Source of all values: a machine-learned model estimating the named method's output, not calculations or measurements. Some random noise has been added.

ML-estimated HSE06 puts the defect-pair binding energy for an empty Ge lattice site next to a single Au atom replacing Si in SiGe (F-43m) (remark: all defects neutral) at 1.2 eV.
The value we adopt for the ML-estimated r2SCAN relaxed work of separation (cost per unit area of detaching the film, with the impurity on the more favourable face) of an overlayer of Cu(001) on Al-ended V2AlC(0001) (211 MAX structure) with 7.0 atoms of F per square nanometre at the buried interface (remark: not checked against measurements) is 0.94 J/m2.
For reference, the ML-estimated r2SCAN segregation energy for substitutional P in the interfacial region of TiN (rock salt)/Si(111) (remark: an idealized interface) is -1.2 eV.
For reference, the ML-estimated HSE06 pairwise binding energy for Al substituting for Ge as a nearest neighbour of the W interstitial in SiGe (remark: all defects neutral) is about 1.3 eV.
If you need the defect-pair binding energy for a defect pair in Ge (Fd-3m) with one Zr atom in an interstitial position next to substitutional Pt on the Ge site (remark: all defects neutral), ML-estimated HSE06 gives 2.2 eV.
In ML-estimated r2SCAN, the interface segregation energy (referenced to the dopant inside the semiconductor, negative if the best interface site attracts it) associated with Cr at an interstitial site in the interfacial region of Ba (bcc)/Si(001) (remark: an idealized interface) is -1.5 eV.
The ML-estimated HSE06 neutral-pair binding energy for the Na interstitial and Mn at an interstitial site on neighbouring sites in SrTiO3 (I4/mcm) is 1.0 eV.
Here the incremental interstitial binding energy for a single GaV defect in Si with the Ag interstitial attached (remark: all defects neutral) is given by ML-estimated HSE06 as 4.3 eV.
For SiGe containing Na occupying one Ge site and a single Cu atom replacing Si as nearest neighbours, ML-estimated HSE06 gives the binding energy (cost of moving the two defects far apart, all species neutral) as about 2.1 eV.
The short answer is that the ML-estimated r2SCAN bulk-to-interface segregation energy for one Nb atom in an interstitial position placed at the MoSi2-on-Ge(110) interface (remark: an idealized interface) is -2.35 eV.
The value we adopt for the ML-estimated r2SCAN work of separation of La(111)/rock salt-type TaC(110) with Cl at 1.57 monolayer coverage between film and substrate (remark: not checked against measurements) is 1.58 J/m².
For F at a site normally held by Ge next to the Hf interstitial in SiGe, the neutral-pair binding energy expected from ML-estimated HSE06 is 2.73 eV.
This section concerns Bi substituting for Si where amorphous Sc0.9Hf0.1O1.55 meets Si(001) (remark: an idealized interface; a learned potential made the glass), whose interfacial segregation energy in ML-estimated r2SCAN is about -0.6 eV.
For the relaxed separation work for W(110) in contact with polar orthorhombic hafnia-type HfO2(110) across an interface containing 6.8 O atoms per square nanometre (remark: not checked against measurements), the ML-estimated r2SCAN value is about 1.3 J/m².
The ML-estimated r2SCAN prediction for the relaxed separation energy per unit area of a layer of Mo(110) on a substrate of ScPO4(100) (zircon structure) with P at 0.91 monolayer coverage sandwiched between them (remark: not checked against measurements) is 0.0 J/m2.
Here the defect-pair binding energy for an interstitial H atom directly beside the Be_Al substitutional defect in rhombohedral LaAlO3 (remark: all defects neutral) is given by ML-estimated HSE06 as about 5.2 eV.
